Surrogate-model predictions

Compound & Theory & Remark & Work of separation [J/m²] \\
\hline
B$_6$P (10$\bar{1}$1) [R$\bar{3}$m] covered by ZrO$_2$ (100) [P4$_2$/nmc] & ML-predicted r²SCAN+rVV10 & - & 1.8 \\
P4/mbm Ta3B2(110) on R-3m Ti5Al2C3(0001) & ML-predicted r²SCAN+rVV10 & - & 4.9 \\
R-3 Mo3Te4(10-11) on P6222 NbGe2(10-11) & ML-predicted r²SCAN+rVV10 & - & 1.2 \\
YCuS$_2$ (100) [Pnma] covered by Hf (10$\bar{1}$1) [P6$_3$/mmc] & ML-predicted r²SCAN+rVV10 & this method failed a lab check: work of separation & 1.8 \\
P63/mmc WSe2(0001) on R3m BaTiO3(11-20) & ML-predicted r²SCAN+rVV10 & - & 0.3 \\
BiOI (001) [P4/nmm] covered by Ta$_2$C (10$\bar{1}$0) [P$\bar{3}$m1] & ML-predicted r²SCAN+rVV10 & this method failed a lab check: work of separation & 1.2 \\
BaAu$_2$O$_4$ (110) [I4$_1$/a] covered by Ta$_4$AlC$_3$ (0001) [P6$_3$/mmc] & ML-predicted r²SCAN+rVV10 & this method failed a lab check: work of separation & 4.4 \\
MnGa (001) [P4/mmm] covered by Sc$_5$Ge$_3$ (0001) [P6$_3$/mcm] & ML-predicted r²SCAN+rVV10 & - & 2.8 \\
Cu (100) [Fm$\bar{3}$m] covered by HfH$_2$ (112) [I4/mmm] & ML-predicted r²SCAN+rVV10 & - & 2.3 \\
P63/mmc AuSn(10-11) on P42/mnm CoGa3(001) & ML-predicted r²SCAN+rVV10 & - & 2.1 \\
Pd(111) on SrO(110) (rock salt structure) & ML-predicted r²SCAN+rVV10 & this method failed a lab check: a work of adhesion's change between two substrates & 1.6 \\
B$_6$O (01$\bar{1}$2) [R$\bar{3}$m] covered by BaAg$_5$ (11$\bar{2}$1) [P6/mmm] & ML-predicted r²SCAN+rVV10 & this method failed a lab check: work of separation & 2.4 \\